ML-r2SCAN+rVV10 gives Rh5 S8 Tl1 (space group C2/m) an E_form of -0.57 eV/atom.
ML-DFT (r2SCAN) predicts that In8 Ni7 Ti2 Y14 (space group P1) has an E_form of -0.47 eV/atom.
ML-DFT (r2SCAN) gives magnesium hexafluorozirconate (space group P312) an E_form of -3.90 eV/atom.
ML-r2SCAN+rVV10 predicts that RbCeAuTe3 (space group Cmcm) has an E_form of -1.13 eV/atom.
ML-DFT (r2SCAN) predicts that Ba4Cu6Si2SnSbPd6 (space group R-3m) has an E_form of -0.51 eV/atom.
ML-r2SCAN+rVV10 predicts that As1 Cl3 F5 Ge1 Mn2 (space group P4/mmm) has an E_form of -1.93 eV/atom.
ML-r2SCAN+rVV10 gives Hg5SeS4 (space group P3m1) an E_form of -0.20 eV/atom.
ML-DFT (r2SCAN) gives As5 Pt6 Zr2 (space group I4/mmm) an E_form of -0.60 eV/atom.
ML-DFT (r2SCAN) predicts that Hf1 Pd1 Sc1 (space group Pnma) has an E_form of -0.56 eV/atom.
ML-r2SCAN+U predicts that Fe2 O7 Sr2 Y1 (space group I4/mmm) has an E_form of -2.63 eV/atom.
ML-DFT-PBEsol gives Nb5Ge3 (space group I4/mcm) an E_form of -0.57 eV/atom.
ML-optB86b-vdW predicts that lithium hexathiohypodiphosphate (space group P3̄m1) has an E_form of -0.94 eV/atom.
ML-DFT (r2SCAN) gives Co6 Ge4 Li3 Y2 (space group P2/c) an E_form of -0.33 eV/atom.
ML-DFT (r2SCAN) gives Ag1 Ba2 In3 Pd4 (space group P4̄m2) an E_form of -0.59 eV/atom.
ML-DFT (r2SCAN) gives C4 Sb3 Ta2 Ti4 (space group R3m) an E_form of -0.70 eV/atom.
ML-DFT (r2SCAN) predicts that barium metavanadate (space group Pnma) has an E_form of -2.84 eV/atom.